Approximate values from a learned model for real and hypothetical materials (not simulated directly).

Calculations on SiBLiGeOx glass (Si:B:Li:Ge = 59:19:13:9) with ML-r²SCAN+rVV10 (remark: a learned potential made the glass) yield an average cation coordination of 3.79.

With ML-r²SCAN+rVV10, we obtain for amorphous Ge80Ni20 oxide (remark: a learned potential made the glass) an average cation coordination of 4.21.

With ML-r²SCAN+rVV10, we obtain for TaTiSiOx glass (Ta:Ti:Si = 62:30:8) (remark: a learned potential made the glass) an average cation coordination of 5.43.

With ML-r²SCAN+rVV10, we obtain for amorphous Y85Ti15 oxide (remark: a learned potential made the glass) an average cation coordination of 6.18.

Calculations on amorphous Nb53Hf34Ta13 oxide with ML-r²SCAN+rVV10 (remark: a learned potential made the glass) yield an average cation coordination of 5.88.

With ML-r²SCAN+rVV10, we obtain for Ta-Si-Hf-O-N glass (cation ratio Ta:Si:Hf = 83:11:6, N/(N+O) = 0.46) (remark: a learned potential made the glass) an average cation coordination of 5.27.

With ML-r²SCAN+rVV10, we obtain for amorphous Ta69C18Si13 oxide (remark: a learned potential made the glass) an average cation coordination of 5.04.

Calculations on amorphous Si46Al28Ge22P4 oxide with ML-r²SCAN+rVV10 (remark: a learned potential made the glass) yield an average cation coordination of 4.07.